README: all listed values are machine-learned estimates of what the stated method would give and should not be cited as calculations or measurements. Some random noise has been added.

ML-estimated HSE06 puts the attachment energy (one extra neutral interstitial joining a neutral cluster, positive if bound) for diamond-cubic Ge containing an extra Na atom between lattice sites attached to a vacancy decorated with three Be on adjacent substitutional sites at about 2.89 eV.
Evaluating the binding energy (positive if they attract) (between neutral defects) for a vacancy of Si next to C on Si's site in zinc-blende SiGe (F-43m, an ordered alloy) with ML-estimated HSE06 gives about 0.02 eV.
For an interstitial Co atom added to a dopant-vacancy complex of composition B4V in diamond-cubic germanium (Fd-3m) (remark: all defects neutral), ML-estimated HSE06 gives the stepwise interstitial binding energy as 2.4 eV.
The binding energy (neutral defects, positive if bound) obtained with ML-estimated HSE06 for a nearest-neighbor Hf_i–La_Ge pair in zinc-blende Si0.5Ge0.5 (chemically ordered alloy) is 2.7 eV.
In the ML-estimated HSE06 description of a Sr–Cd defect pair (Sr_Ge–Cd_Si) in zinc-blende Si0.5Ge0.5 (F-43m, long-range-ordered alloy), the pair binding energy for neutral defects (energy cost of separating the pair) is about 1.68 eV.
The predicted binding energy (positive if they attract) (between neutral defects) for the Au–Nb complex (Au_Ge–Nb_i) in zinc-blende SiGe (an ordered alloy), using ML-estimated HSE06, is 1.9 eV.
In the case of a pair made of chlorine at a substitutional site and fluorine at a substitutional site in diamond-cubic Ge (No. 227), the Eb for neutral defects (> 0 is attractive) from ML-estimated HSE06 is 2.2 eV.
For a complex of an O dopant on a Ge site and the Si vacancy (OGe–VSi) in zinc-blende Si0.5Ge0.5 (F-43m, atomically ordered alloy), ML-estimated HSE06 gives the association energy (positive = bound) for neutral defects as 1.8 eV.
Our ML-estimated HSE06 estimate of the E_bind for neutral defects (isolated defects minus complex) for O on Ge's site next to interstitial Ti in diamond-cubic Ge (Fd-3m) is 3.39 eV.
ML-estimated HSE06 predicts the interstitial detachment energy (cost of moving the added interstitial far from the cluster, all species neutral) for a vacancy with three Si on neighbouring lattice sites in Ge after capturing interstitial Zr to be 3.2 eV.
In the case of a defect pair of a Ni dopant on a Si site and a Hf dopant on a Si site in zinc blende SiGe (an ordered alloy), the pair binding energy (neutral pair from neutral constituents, energy released on pairing) from ML-estimated HSE06 is 0.5 eV.
